Surrogate-model predictions

ML-DFT-HSE06 run on cubic diamond (C), O_{C}-Ti_{C} associate finished: E_bind for O_{C} (q = +1) + Ti_{C} (q = 0) ⇌ (O_{C}–Ti_{C}) (q = +1) (energy cost of separating the pair) = 3.27 eV